A fitted model's guesses for materials that may not exist (not calculations)

When DyO₆Sr₂W (space group P2₁/c, monoclinic) is calculated with ML-r2SCAN+U, the CBM effective mass is 1.01 mₑ.

When HBrO3 (space group P212121) is calculated with ML-r2SCAN+rVV10, the CBM effective mass is 1.64 mₑ.